{"formula": "1L SnS/TaSe2", "xc": "ML-r2SCAN+rVV10", "unrelaxed separation energy per unit area [J/m2]": 0.38}